Machine-learning estimates, not calculations

β-Si3N4, Ti_Si-K_i complex | surrogate HSE06 | binding energy (attraction positive) for Ti_Si(0) + K_i(+1) → Ti_Si–K_i(+1) 0.3 eV
InGaZnO4 (P2/m), Ge on Zn's site next to interstitial F, an ordered alloy | estimated HSE06 | binding energy for all-neutral constituents 2.86 eV
4H-SiC, nearest-neighbour pair of a single Ga atom replacing C and one N atom in an interstitial position | ML-HSE06 | complex binding energy for total charge -2 -0.52 eV
2H-AlN, Ga substituting for Al next to Sb at an Al site | estimated HSE06 | binding energy at E_F = mid-gap 0 eV
monoclinic HfO2, nearest-neighbor pair of a manganese interstitial and a tantalum atom occupying a hafnium site | estimated HSE06 | binding energy (positive if they attract) (Ta_Hf(+1) + Mn_i(0) → Ta_Hf–Mn_i(+1)) 0.22 eV
zinc-blende GaAs, Fe_Ga-Hf_Ga pair | ML-HSE06 | neutral complex dissociation energy 1.26 eV
romarchite (SnO), Y on the Sn site beside Li in place of one Sn atom | ML-HSE06 | association energy for Li_Sn(-1) + Y_Sn(+1) → Li_Sn–Y_Sn(0) 0.33 eV
monoclinic ZrO2, substitutional P on the O site with a single Sb atom replacing Zr as its nearest neighbour | ML-HSE06 | stabilization energy of the pair in P_O(-1) + Sb_Zr(+1) → P_O–Sb_Zr(0) 1.19 eV
theta-Al2O3, extra, interstitial Li atom beside a Mn_Al substitution | ML-HSE06 | binding energy (positive if they attract) (Mn_Al(+1) + Li_i(+1) → Mn_Al–Li_i(+2)) -0.5 eV
α-quartz SiO2, P_Si-S_O pair | estimated HSE06 | binding energy with the Fermi level at mid-gap 0.24 eV
2H-MoS2, Cl on the S site paired with Si at a Mo site | surrogate HSE06 | binding energy evaluated at the valence band's top 0.56 eV
quartz-type GeO2, one Ti atom in place of a host Ge atom and Ti substituting for Ge side by side | ML-HSE06 | defect-pair binding energy for Ti_Ge(0) + Ti_Ge(+1) → Ti_Ge–Ti_Ge(+1) 0.39 eV
diamond cubic Si (Fd-3m), P on Si's site next to interstitial Fe | ML-estimated HSE06 | binding energy (positive if they attract) (P_Si(+1) + Fe_i(0) → P_Si–Fe_i(+1)) -0.01 eV
bixbyite In2O3 (Ia-3), Ga on O's site next to interstitial Na | ML-estimated HSE06 | binding energy at E_F = the host's own trapped hole's level -2.53 eV
wurtzite GaN, nearest-neighbor pair of a Cu_i interstitial and Sc on the Ga site | ML-estimated HSE06 | binding energy (positive if they attract) (Sc_Ga(0) + Cu_i(+1) → Sc_Ga–Cu_i(+1)) 0.32 eV
HfZrO4 (Pc), fluorine atom at an interstitial site beside aluminum in place of one hafnium atom, an ordered alloy | ML-estimated HSE06 | binding energy with pair and constituents neutral 1.48 eV
zinc-blende AlAs, fluorine replacing an arsenic atom beside chlorine at an arsenic site | ML-predicted HSE06 | neutral complex dissociation energy 1.29 eV
β-Ga2O3, Mo_Ga-N_O pair | ML-predicted HSE06 | binding energy (positive if they attract) (Mo_Ga(+3) + N_O(+1) → Mo_Ga–N_O(+4)) -0.82 eV